Estimated by a model fitted to DFT

Within ML-estimated r2SCAN+rVV10, La3TaO7(100) covered by BaSrTi2O6(110) [perovskite (100)] is found to have a work of interfacial separation of 1.7 J/m².
Within ML-estimated r2SCAN+rVV10, BaAl2O4(0001) covered by Hf2Ge(112) (remark: this method failed a lab check: work of separation) is found to have a work of interfacial separation of 2.2 J/m².
Within ML-estimated r2SCAN+rVV10, the KCl(110)–AgMg(110) interface (remark: this method failed a lab check: a work of adhesion's change between two substrates) is found to have a work of separation (WoS) of 0.4 J/m².
Within ML-estimated r2SCAN+rVV10, the OsB2(110)–Ni(001) interface (remark: this method has passed no lab check, and failed one on pairs that react) is found to have a work of separation (WoS) of 4.3 J/m².
P4mm BaTiO3(210) on P63/mmc BaAgP(0001) was studied in ML-estimated r2SCAN+rVV10, where its work of interfacial separation equals 1 J/m².
Within ML-estimated r2SCAN+rVV10, the RuB2(110)–Ce(111) interface (remark: this method has passed no lab check, and failed one on pairs that react) is found to have a work of separation (WoS) of 3.8 J/m².
Within ML-estimated r2SCAN+rVV10, YZn(111) covered by Zr3AlN(001) is found to have a work of interfacial separation of 2.7 J/m².
Within ML-estimated r2SCAN+rVV10, CsICl2(11-20) covered by TlF(001) is found to have a work of interfacial separation of 0.3 J/m².
Within ML-estimated r2SCAN+rVV10, R-3 NaBiO3(0001) on P63/mmc AgCoO2(0001) is found to have a work of interfacial separation of 1.6 J/m².
Within ML-estimated r2SCAN+rVV10, Cd(0001) on ZnTiO3(0001) (ilmenite structure) (remark: this method failed a lab check: a work of adhesion's change between two substrates) is found to have a work of separation (WoS) of 0.8 J/m².
P42/mnm CrO2(101) on I41/amd Sn(101) was studied in ML-estimated r2SCAN+rVV10, where its work of interfacial separation equals 1.2 J/m².
TaB(111) covered by PtSi(101) was studied in ML-estimated r2SCAN+rVV10, where its work of interfacial separation equals 3.6 J/m².